Machine-learning estimates, not calculations

{"compound": "SrMg(100) on top of Li(111)", "method": "ML-r²SCAN+rVV10", "work of separation [J/m²]": 1.23}
{"compound": "WC(10-10) on top of cubic CdSe(110)", "method": "ML-r²SCAN+rVV10", "remark": "this method failed a lab check: work of separation", "work of separation [J/m²]": 0.88}
{"compound": "Cmce CoGe2(201) on Fm-3m Rh(110)", "method": "ML-r²SCAN+rVV10", "work of separation [J/m²]": 4.05}
{"compound": "P63/mmc Sr(0001) on Cmc21 Rb2S3(110)", "method": "ML-r²SCAN+rVV10", "remark": "this method failed a lab check: work of separation", "work of separation [J/m²]": 1.92}
{"compound": "PaIr3(100) on top of Cu(111)", "method": "ML-r²SCAN+rVV10", "work of separation [J/m²]": 3.75}
{"compound": "TbZn(100) on top of Ti5Si3(10-10)", "method": "ML-r²SCAN+rVV10", "work of separation [J/m²]": 3.32}
{"compound": "CuRhO2(10-11) on top of monoclinic Ga2O3(100)", "method": "ML-r²SCAN+rVV10", "work of separation [J/m²]": 1.36}
{"compound": "Fm-3m NbC(100) on R-3 BaSnF6(01-12)", "method": "ML-r²SCAN+rVV10", "remark": "this method failed a lab check: work of separation", "work of separation [J/m²]": 0.74}
{"compound": "HfB2(10-11) on top of AlTi4N3(0001)", "method": "ML-r²SCAN+rVV10", "work of separation [J/m²]": 4.43}
{"compound": "Fm-3m LiI(100) on Pnma MoO3(100)", "method": "ML-r²SCAN+rVV10", "work of separation [J/m²]": 0.25}
{"compound": "TaNi2(001) on top of Y6WO12(01-12)", "method": "ML-r²SCAN+rVV10", "remark": "this method failed a lab check: work of separation", "work of separation [J/m²]": 1.65}
{"compound": "Pnma MoGe2(001) on Fddd Sc2S3(001)", "method": "ML-r²SCAN+rVV10", "remark": "this method failed a lab check: work of separation", "work of separation [J/m²]": 1.13}